InTa4Te6Se2 (space group Imm2, #44) / ML-hybrid DFT (HSE06) / estimated energy gap: 0.31 eV
amorphous As52La20Mg18Al10 oxide / ML-hybrid DFT (HSE06) (remark: a learned potential made the glass) / estimated Eg (with band tails): 4.93 eV
NbHSeICl7 (space group P1, #1) / ML-hybrid DFT (HSE06) / estimated energy gap: 3.06 eV
FeH3C4PO4 (space group Cc, #9), (20-1) surface plane, from the bulk band edges / ML-r²SCAN+U / ionization potential (IP): 6.28 eV
Ga2MnIn (space group Fm-3m, #225), (100) surface plane / ML-DFT (r2SCAN) / surface energy σ: 0.62 J/m^2
Mo6AuAl (space group I41/amd, #141), (102) surface plane / ML-DFT (r2SCAN) / ΔE_H2O* (r2SCAN): -0.83 eV
YNiTiS5 (space group C2/m, #12) / ML-r²SCAN+rVV10 / ħω_p: 1.43 eV
TmAgSe2 (space group P212121, #19), bromine-for-selenium substitution / ML-hybrid DFT (HSE06) (remark: further charges may be stable; 4f levels left out) / (+1/0) thermodynamic transition level above the valence band edge: 2.03 eV